Estimated by a model fitted to DFT

## ZB GaAs, substitutional Ba on the Ga sublattice paired with a Cu interstitial
surrogate HSE06 results
remark: shallow levels aren't counted
E(+1/0) − E_VBM: 0.14 eV

## hexagonal La2O3, extra K atom between lattice sites with Hf at a site normally held by La as its nearest neighbour
ML-HSE06 results
remark: shallow levels aren't counted
transition level above valence band (+2/0): 4.78 eV

## θ-Al2O3, Te on the O site paired with a O vacancy in the +1 charge state
ML-predicted HSE06 results
migration barrier: 3.76 eV

## monoclinic HfO2, one Mo atom in place of a host Hf atom paired with interstitial Li at nearest-neighbour distance
ML-predicted HSE06 results
fixed-charge binding energy (q = 0): 0.51 eV

## 4H-SiC, N occupying one Si site and a single Sn atom replacing Si side by side
ML-HSE06 results
binding energy for N_Si(-1) + Sn_Si(0) → N_Si–Sn_Si(-1): 0.39 eV

## wurtzite AlN [P63mc], nearest-neighbour configuration of the Si_N substitutional defect and a single B atom replacing Al
surrogate HSE06 results
defect-pair binding energy for B_Al(0) + Si_N(+2) → B_Al–Si_N(+2): 2.15 eV

## 2H-WSe2 [P63/mmc], Ge in place of one W atom paired with an In_W substitution
ML-estimated HSE06 results
binding energy at E_F = the valence band's top: 0.12 eV

## monoclinic ZrO2, diffusing Fe interstitials with charge +4
ML-r2SCAN results
migration barrier: 2.83 eV

## zinc-blende SiGe [F-43m], O replacing a Si atom beside Ga at a Si site, an ordered alloy
ML-HSE06 results
neutral binding energy: 0.9 eV

## beta-Ga2O3 [C2/m], Mn_i-O_i complex
ML-predicted HSE06 results
remark: shallow levels aren't counted
energy of the +3/+2 transition below the conduction band bottom: 2.95 eV

## rutile TiO2, W_Ti-Cr_i complex
ML-estimated HSE06 results
binding energy of the 0 complex: 0.46 eV